Surrogate-model predictions

[estimated HSE06] h-BN (P6₃/mmc), pair made of substitutional Lu on the B site and substitutional Si on the B site (remark: shallow levels aren't counted): transition level ε(0/-1) measured down from the CBM = 1.77 eV
[estimated HSE06] α-quartz SiO₂ (P3₂21), pair made of a missing O atom and Na in an interstitial position (remark: shallow levels aren't counted): transition level ε(+3/+1) measured down from the CBM = 6.13 eV
[ML-estimated HSE06] zinc-blende ZnS (F-43m), C on S's site next to P on S's site (remark: shallow levels aren't counted): transition level ε(+1/0) measured down from the CBM = 2.31 eV
[ML-HSE06] β-Ga₂O₃ (C2/m), pair made of substitutional Al on the Ga site and substitutional N on the O site (remark: shallow levels aren't counted): transition level ε(+1/0) measured down from the CBM = 2.51 eV
[ML-predicted HSE06] wurtzite AlN, pair made of substitutional Mn on the Al site and substitutional S on the N site (remark: shallow levels aren't counted): transition level ε(0/-1) measured down from the CBM = 0.2 eV
[ML-HSE06] HfO₂ (Pca2₁), pair made of substitutional Zr on the Hf site and Li in an interstitial position (remark: shallow levels aren't counted): transition level ε(+1/0) measured down from the CBM = 0.75 eV
[ML-estimated HSE06] rutile GeO₂, pair made of substitutional Be on the Ge site and substitutional Si on the Ge site (remark: shallow levels aren't counted): transition level ε(+1/0) measured down from the CBM = 3.43 eV
[ML-estimated HSE06] diamond cubic Si (Fd-3m), Cl on Si's site next to Ga on Si's site (remark: shallow levels aren't counted): transition level ε(+2/+1) measured down from the CBM = 0.49 eV
[ML-HSE06] periclase (MgO), pair made of substitutional Ge on the Mg site and substitutional Ti on the Mg site (remark: shallow levels aren't counted): transition level ε(+4/+3) measured down from the CBM = 4.4 eV
[surrogate HSE06] 4H-SiC, pair made of substitutional As on the Si site and substitutional Se on the C site (remark: shallow levels aren't counted): transition level ε(+1/0) measured down from the CBM = 0.1 eV
[estimated HSE06] α-Al2O3 (R-3c), Cl on O's site next to interstitial C (remark: shallow levels aren't counted): transition level ε(+1/0) measured down from the CBM = 3.49 eV
[ML-estimated HSE06] InGaZnO₄ (P2/m), pair made of substitutional Na on the Zn site and H in an interstitial position, an ordered alloy (remark: shallow levels aren't counted): transition level ε(+1/0) measured down from the CBM = 2.89 eV